Estimated by a model fitted to DFT

Task: estimate the surrogate r²SCAN+rVV10 result for Pnna SnWO4(010) on P-3m1 MgI2(0001).
Answer: work of separation W_sep 0.17 J m-2

Q: What does surrogate r²SCAN+rVV10 give for I4/mmm Pt2Si(112) on Pm-3m ZrRu(111)?
A: The work of separation W_sep is 4.01 J m-2.

Q: What does surrogate r²SCAN+rVV10 give for Fm-3m SrO(100) on I-42d MgGeP2(001)?
A: The work of separation W_sep is 0.7 J m-2.

Task: estimate the surrogate r²SCAN+rVV10 result for C15 YNi2(110) grown on hexagonal TaS2(0001).
Answer: work of separation W_sep 2.63 J m-2

Q: What does surrogate r²SCAN+rVV10 give for D022 NbGa3(001) grown on tetragonal BaTe3(001) (remark: this method failed a lab check: work of separation)?
A: The work of separation W_sep is 1.43 J m-2.

Q: What does surrogate r²SCAN+rVV10 give for hexagonal Si3N4(10-10) grown on orthorhombic Li2PdO2(001)?
A: The work of separation W_sep is 2.69 J m-2.

Task: estimate the surrogate r²SCAN+rVV10 result for Imma Ca3GeO(110) on Fm-3m CeO2(111).
Answer: work of separation W_sep 1.83 J m-2

Q: What does surrogate r²SCAN+rVV10 give for α-MoGe2(101) grown on tetragonal Cu2ZnGeSe4(103) (remark: this method failed a lab check: work of separation)?
A: The work of separation W_sep is 1.32 J m-2.

Task: estimate the surrogate r²SCAN+rVV10 result for Cr(110) on top of rutile-structured SnO2(110) (remark: this method failed a lab check: a work of adhesion's change between two substrates).
Answer: work of separation W_sep 2.86 J m-2

Q: What does surrogate r²SCAN+rVV10 give for Pm-3m ScAl3(100) on F-43m CdS(100) (remark: this method failed a lab check: work of separation)?
A: The work of separation W_sep is 1.81 J m-2.

Q: What does surrogate r²SCAN+rVV10 give for Fd-3m HfW2(100) on Pm-3m Cu3Au(100)?
A: The work of separation W_sep is 4.45 J m-2.

Q: What does surrogate r²SCAN+rVV10 give for monoclinic Ir4Si5(001) grown on cubic Ni3Ge(100)?
A: The work of separation W_sep is 4.94 J m-2.

Q: What does surrogate r²SCAN+rVV10 give for orthorhombic Na2S5(110) grown on tetragonal AlGaAs2(100) [zincblende (110)]?
A: The work of separation W_sep is 0.66 J m-2.

Q: What does surrogate r²SCAN+rVV10 give for I41md NbAs(001) on P63/mmc Cd(10-11)?
A: The work of separation W_sep is 2.9 J m-2.

Task: estimate the surrogate r²SCAN+rVV10 result for cubic Yb(111) grown on cubic PmPo(100).
Answer: work of separation W_sep 1.33 J m-2

Task: estimate the surrogate r²SCAN+rVV10 result for F-43m CdS(110) on I4/mmm Na2HgO2(001).
Answer: work of separation W_sep 0.31 J m-2

Task: estimate the surrogate r²SCAN+rVV10 result for A15 Nb3Au(100) grown on chalcopyrite CuBS2(101) (remark: this method failed a lab check: work of separation).
Answer: work of separation W_sep 2.71 J m-2

Task: estimate the surrogate r²SCAN+rVV10 result for V(110) on BaO-ended BaTiO3(001) (cubic perovskite structure) (remark: this method failed a lab check: a work of adhesion's change between two substrates).
Answer: work of separation W_sep 1.23 J m-2

Task: estimate the surrogate r²SCAN+rVV10 result for I41/amd YSi2(001) on P63/mmc Zr(0001).
Answer: work of separation W_sep 3.71 J m-2

Task: estimate the surrogate r²SCAN+rVV10 result for La(001) on top of B-type pentoxide-structured Nb2O5(100) (remark: this method failed a lab check: a work of adhesion's change between two substrates).
Answer: work of separation W_sep 2.56 J m-2

Q: What does surrogate r²SCAN+rVV10 give for fcc Au(110) grown on hexagonal WC(10-10)?
A: The work of separation W_sep is 2.55 J m-2.

Task: estimate the surrogate r²SCAN+rVV10 result for fcc Au(111) grown on monoclinic Ba2ZnO3(001) (remark: this method failed a lab check: work of separation).
Answer: work of separation W_sep 0.93 J m-2

Task: estimate the surrogate r²SCAN+rVV10 result for P42/mnm IrO2(110) on Pm-3m YPd3(100).
Answer: work of separation W_sep 3.71 J m-2

Q: What does surrogate r²SCAN+rVV10 give for tetragonal PbClF(001) grown on monoclinic LaVO4(010)?
A: The work of separation W_sep is 0.46 J m-2.

Task: estimate the surrogate r²SCAN+rVV10 result for P63/m Si3N4(10-10) on Cmc21 Sr2Nb2O7(010).
Answer: work of separation W_sep 1.71 J m-2

Task: estimate the surrogate r²SCAN+rVV10 result for fcc Au(100) grown on tetragonal NbPd3(112).
Answer: work of separation W_sep 3.16 J m-2

Task: estimate the surrogate r²SCAN+rVV10 result for Pnma Sb2S3(100) on I41/a SrZnF4(001).
Answer: work of separation W_sep 0.28 J m-2

Task: estimate the surrogate r²SCAN+rVV10 result for orthorhombic Mo2C(010) grown on TiO2(101) [P4_2/mnm] (remark: this method failed a lab check: work of separation).
Answer: work of separation W_sep 2.97 J m-2

Q: What does surrogate r²SCAN+rVV10 give for Ir(001) on top of trigonal boria-structured B2O3(01−11) (remark: this method failed a lab check: a work of adhesion's change between two substrates)?
A: The work of separation W_sep is 0.48 J m-2.

Q: What does surrogate r²SCAN+rVV10 give for orthorhombic IrSi(011) grown on fcc Co(111)?
A: The work of separation W_sep is 3.64 J m-2.

Q: What does surrogate r²SCAN+rVV10 give for Zn(0001) on top of BaO-ended cubic perovskite-structured BaTiO3(001) (remark: this method failed a lab check: a work of adhesion's change between two substrates)?
A: The work of separation W_sep is 0.58 J m-2.

Task: estimate the surrogate r²SCAN+rVV10 result for Pm-3m NdZn(111) on Pm-3m LaB6(111).
Answer: work of separation W_sep 2.17 J m-2